Estimated by a model fitted to DFT

crystal & functional & remark & result \\
\hline
P63/mmc ZrNi3(10-10) on Fm-3m YSb(100) & ML-estimated r²SCAN+rVV10 & - & work of interfacial separation 2.4 J m⁻² \\
SrTl (100) [Pm-3m]/CaSe (100) [Fm-3m] & ML-estimated r²SCAN+rVV10 & this method failed a lab check: work of separation & work of interfacial separation 0.8 J m⁻² \\
C2/m NbTe2(10-1) on Fm-3m Pb(100) & ML-estimated r²SCAN+rVV10 & - & work of interfacial separation 0.5 J m⁻² \\
Ag2F (10-10) [P-3m1]/NdPt2 (110) [Fd-3m] & ML-estimated r²SCAN+rVV10 & - & work of interfacial separation 2.5 J m⁻² \\
CuTe (001) [Pmmn]/OsAl2 (110) [I4/mmm] & ML-estimated r²SCAN+rVV10 & this method failed a lab check: work of separation & work of interfacial separation 1.4 J m⁻² \\
Pm-3m SmRh(100) on Fm-3m ErAs(100) & ML-estimated r²SCAN+rVV10 & - & work of interfacial separation 2.4 J m⁻² \\
AlB2 (10-11) [P6/mmm]/Xe (110) [Fm-3m] & ML-estimated r²SCAN+rVV10 & this method failed a lab check: work of separation & work of interfacial separation 0.2 J m⁻² \\
Co2FeAl (110) [Fm-3m]/AlInAs2 (001) [P-4m2] [zincblende (100)] & ML-estimated r²SCAN+rVV10 & this method failed a lab check: work of separation & work of interfacial separation 1.8 J m⁻² \\
orthorhombic perovskite-type NaTaO3 (010)–Rh (001) interface & ML-estimated r²SCAN+rVV10 & this method failed a lab check: a work of adhesion's change between two substrates & work of separation (WoS) 0.9 J m⁻² \\
CuAl2-type W2B (101)–Pd (001) interface & ML-estimated r²SCAN+rVV10 & this method has passed no lab check, and failed one on pairs that react & work of separation (WoS) 5.1 J m⁻² \\
Ni2Si (101) [Pnma]/InTaO4 (010) [P2/c] & ML-estimated r²SCAN+rVV10 & this method failed a lab check: work of separation & work of interfacial separation 1.7 J m⁻² \\
Pd (111) [Fm-3m]/NbTe2 (10-1) [C2/m] & ML-estimated r²SCAN+rVV10 & - & work of interfacial separation 1.6 J m⁻² \\
YGe (001) [Cmcm]/AgBr (110) [Fm-3m] & ML-estimated r²SCAN+rVV10 & this method failed a lab check: work of separation & work of interfacial separation 1.5 J m⁻² \\
I4/mcm W5Si3(101) on P63/mmc Mo2GaC(0001) & ML-estimated r²SCAN+rVV10 & - & work of interfacial separation 5.1 J m⁻² \\
Pnma PdSi(101) on I4/m Ta4N5(100) & ML-estimated r²SCAN+rVV10 & - & work of interfacial separation 2.2 J m⁻² \\
Ta2Ni (101) [I4/mcm]/CuAl2 (110) [I4/mcm] & ML-estimated r²SCAN+rVV10 & - & work of interfacial separation 4.1 J m⁻² \\
R-3m B13C2(0001) on R-3m Ba3V2O8(0001) & ML-estimated r²SCAN+rVV10 & this method failed a lab check: work of separation & work of interfacial separation 1.7 J m⁻² \\
PtIn2 (111) [Fm-3m]/NaLuS2 (0001) [R-3m] & ML-estimated r²SCAN+rVV10 & this method failed a lab check: work of separation & work of interfacial separation 0.6 J m⁻² \\
B-terminated aluminium diboride-type MgB2 (10−14)–Rh (001) interface & ML-estimated r²SCAN+rVV10 & this method has passed no lab check, and failed one on pairs that react & work of separation (WoS) 4.4 J m⁻² \\
KCl (100) [Fm-3m]/BPO4 (100) [I-4] & ML-estimated r²SCAN+rVV10 & - & work of interfacial separation 0.2 J m⁻² \\
Hf5Al3N (0001) [P63/mcm]/Bi2Se3 (0001) [R-3m] & ML-estimated r²SCAN+rVV10 & this method failed a lab check: work of separation & work of interfacial separation 2.1 J m⁻² \\
MgCu2 (110) [Fd-3m]/Lu2Ti2O7 (110) [Fd-3m] & ML-estimated r²SCAN+rVV10 & this method failed a lab check: work of separation & work of interfacial separation 1.2 J m⁻² \\
CaAg (001) [Cmcm]/TiSi2 (021) [Cmcm] & ML-estimated r²SCAN+rVV10 & - & work of interfacial separation 2 J m⁻² \\
P63/mmc Zr(0001) on Cmc21 SrBi2Ta2O9(100) & ML-estimated r²SCAN+rVV10 & this method failed a lab check: work of separation & work of interfacial separation 4.7 J m⁻² \\